None of the values below was calculated or measured; each is a machine-learned estimate of what the named method would yield. Some random noise has been added.

For the E_bind for neutral defects (> 0 is attractive) of Ca on Ge's site next to P on Ge's site in zinc-blende SiGe (F-43m, an ordered alloy), surrogate HSE06 hybrid DFT yields about 1.2 eV.
Surrogate r2SCAN meta-GGA relaxed work of separation for an overlayer of Sb(0001) on NiSi(111) with 10.6 H atoms per square nanometre at the buried interface (remark: not checked against measurements): 0.2 J/m2.
Q: What is the surrogate r2SCAN meta-GGA interface segregation energy (lowest-energy interface site minus semiconductor bulk site) for Sb at a site normally held by Si where Ta3Sn (relaxed from COD 4123983) meets Si(111) (remark: an idealized interface)? A: -0.7 eV.
For the Ca(001)/WC-terminated W2C(110) boundary decorated with B at an areal density of 1.7 nm^-2 (remark: not checked against measurements), the work of separation after relaxation at the surrogate r2SCAN meta-GGA level of theory is 2.3 J/m2.
Method: surrogate r²SCAN+rVV10; property: relaxed separation energy per unit area; structure: an overlayer of NiAl(110) on Y-terminated YB2(11-21) with 11.8 atoms/nm² of F at the buried interface (remark: this method has passed no lab check, and failed one on pairs that react); value: 0.7 J/m2.
As for the Al(Si)-Ga(Si) associate in sinoite (disilicon dinitride oxide), the binding energy of the complex for neutral defects (isolated defects minus complex) with surrogate HSE06 hybrid DFT comes out at about 0.9 eV.
For the In_Si–Zr_i center in β-trisilicon tetranitride (P6_3/m, No. 176), the binding energy (positive if they attract) (between neutral defects) at the surrogate HSE06 hybrid DFT level of theory is 5.41 eV.
Surrogate r2SCAN meta-GGA predicts the segregation energy (dopant energy at the best interface site minus that inside the semiconductor) for one Cu atom in an interstitial position at the interface that Si(111) forms with Os (remark: an idealized interface) to be about -0.7 eV.
The surrogate HSE06 hybrid DFT result for the binding energy (positive if bound) for neutral pair from neutral constituents of the Ta_i-H_i complex in diamond cubic Si (Fd-3m) is about 1.4 eV.
In the case of substitutional P on the O site complexed with substitutional Au on the N site in orthorhombic Si2N2O (Cmc21), the binding energy (neutral pair from neutral constituents, positive if bound) from surrogate HSE06 hybrid DFT is 2.1 eV.
Note that the surrogate HSE06 hybrid DFT pair binding energy (energy cost of separating the pair) for neutral defects for the Ni-Hf pair (Ni$_\text{Ge}$–Hf$_\text{i}$) in α-Ge is 2.1 eV.
Our surrogate HSE06 hybrid DFT estimate of the binding energy Eb (neutral pair from neutral constituents, isolated defects minus complex) for a defect pair of germanium substituting for lanthanum and the tungsten interstitial in A-La2O3 is 2.8 eV.
